Estimates, from a fitted model

# ML-estimated band gap [eV]; ML-estimated melting point [K]; ML-estimated thermal conductivity [W/(m K)]
Sb₀.₂₃In₀.₇₇SeI is 1.85, 823, 0.56
Tl₂TeS₂.₅₅Se₀.₄₅ is 1.46, 691, 0.453
Rb₅Na₆(BO₂)₁₁ is 5.63, 1143, 1.61
SrLi₂SiGeS₆ is 3.48, 1121, 1.15
Sb2Se2O is 1.30, 840, 1.02
LiTa₃(TiO₆)₂ is 3.55, 1716, 2.47
LaBiSbClO₄ is 2.21, 1313, 1.42
Mg₀.₉Ca₀.₁O is 7.33, 2500, 10.7